Compound & Space group & System & Functional & Remark & Ionization energy [eV] \\
\hline
AsOF & Pnma, #62 & (1 0 1) slab, from the bulk band edges & ML-DFT-HSE06 & - & 7.13 \\
K$_{2}$LiDyBr$_{6}$ & C2/c, #15 & (2 2 $\bar{1}$) slab, from the bulk band edges & ML-DFT-HSE06 & 4f levels left out & 7.65 \\
Ba2IrH5 & P4/nmm & (001) surface, from the bulk band edges & ML-DFT-r2SCAN & - & 2.28 \\
AgPdHf$_{2}$F$_{11}$ & C2/m, #12 & (1 0 0) slab, from the bulk band edges & ML-DFT-r2SCAN & - & 7.17 \\
WSc$_{2}$TeO$_{8}$ & Cmmm, #65 & (1 1 2) slab, from the bulk band edges & ML-DFT-HSE06 & - & 6.42 \\
SrBi$_{2}$O$_{4}$ & R$\bar{3}$m, #166 & (0001) slab, from the bulk band edges & ML-DFT-HSE06 & - & 5.10 \\
HgBeO$_{2}$ & I$\bar{4}$2d, #122 & (1 1 0) slab, from the bulk band edges & ML-DFT-r2SCAN & - & 6.05 \\
YCdScSe$_{4}$ & Imma, #74 & (1 0 1) slab, from the bulk band edges & ML-r2SCAN+rVV10 & - & 4.81 \\
La2CuSbS5 & Ima2 & (010) surface, from the bulk band edges & ML-DFT-r2SCAN & - & 5.61 \\
Pd(CO$_{3}$)$_{2}$ & P2$_{1}$/c, #14 & (1 0 0) slab, from the bulk band edges & ML-DFT-HSE06 & - & 9.18 \\
YbSr$_{2}$Pd$_{2}$Si$_{4}$O$_{14}$ & C2, #5 & (1 0 0) slab, from the bulk band edges & ML-r2SCAN+U & - & 6.01 \\
MgO & C2/c & (11-1) surface, from the bulk band edges & ML-DFT-HSE06 & - & 6.02 \\
RaLa$_{4}$Sb$_{2}$S$_{12}$ & I4/m, #87 & (1 1 0) slab, from the bulk band edges & ML-DFT-r2SCAN & - & 5.10 \\
Si$_{3}$N$_{4}$ (silicon nitride) & P6$_{3}$/m, #176 & (11$\bar{2}$0) slab, from the bulk band edges & ML-DFT-HSE06 & - & 6.70 \\
ReCl$_{4}$ (rhenium tetrachloride) & P2/c, #13 & (1 0 $\bar{1}$) slab, from the bulk band edges & ML-DFT-HSE06 & - & 7.44 \\
K$_{2}$PdS$_{2}$ & Immm, #71 & (0 1 1) slab, from the bulk band edges & ML-DFT-r2SCAN & - & 3.45 \\